Estimated by a model fitted to DFT

When Si migration by the interstitial mechanism in Ge (Fd-3m) (diamond-cubic, charge 0) is calculated with ML-estimated r2SCAN meta-GGA, the migration barrier is 0.61 eV. When vacancy-assisted diffusion of substitutional molybdenum on zinc sites in zinc blende TeZn (q = -1) is calculated with ML-r2SCAN meta-GGA, the migration barrier is 1.59 eV. When vacancy-assisted diffusion of substitutional indium on tantalum sites in rock salt CTa is calculated with ML-r2SCAN meta-GGA, the migration barrier is 5.05 eV. We ran ML-estimated r2SCAN meta-GGA on vacancy-assisted diffusion of substitutional niobium on gallium sites in zinc blende GaP (q = -1) and found that its migration barrier is 2.21 eV. When vacancy-assisted diffusion of substitutional nitrogen on silicon sites in diamond-cubic Si (q = -2) is calculated with ML-estimated HSE06 hybrid DFT, the migration barrier is 2.63 eV. We ran estimated r2SCAN meta-GGA on H_i diffusion in α-quartz GeO2 (q = -1) and found that its migration barrier is 0.64 eV. We ran estimated HSE06 hybrid DFT on O_i diffusion in β-N4Si3 (q = +2) and found that its migration barrier is 1.47 eV. When As_i diffusion in corundum Al2O3 (q = 0) is calculated with estimated r2SCAN meta-GGA, the migration barrier is 1.55 eV. We ran ML-r2SCAN meta-GGA on Se_i diffusion in bixbyite O3Sc2 (q = -2) and found that its migration barrier is 1.81 eV. We ran ML-r2SCAN meta-GGA on N_i diffusion in tetragonal OSn (q = 0) and found that its migration barrier is 1.2 eV. When vacancy-assisted diffusion of substitutional cadmium on carbon sites in rock salt CTi is calculated with ML-predicted r2SCAN meta-GGA, the migration barrier is 4.48 eV. We ran surrogate HSE06 hybrid DFT on vacancy-assisted diffusion of substitutional hafnium on aluminum sites in wurtzite AlN (q = -2) and found that its migration barrier is 2.69 eV. When Ti migration by the interstitial mechanism in HfO2 (P21/c) (monoclinic, charge 0) is calculated with ML-HSE06 hybrid DFT, the migration barrier is 2.74 eV. We ran ML-predicted r2SCAN meta-GGA on Cd_i diffusion in ordered zinc blende In0.5Ga0.5As (q = 0) and found that its migration barrier is 0.56 eV. We ran surrogate HSE06 hybrid DFT on Ca_i diffusion in orthorhombic F3Y (q = +2) and found that its migration barrier is 1.49 eV. We ran surrogate r2SCAN meta-GGA on H migration by the vacancy mechanism in NiSi2 (Fm-3m) (fluorite-type, on Si's site, paired with a vacancy of Si) and found that its migration barrier is 1.38 eV.